Formula & Space group & Functional & Formation energy per atom [eV per atom] \\
\hline
Ca$_2$Rh$_{12}$Bi$_7$ & P$\bar{6}$ & ML-r2SCAN & -0.20 \\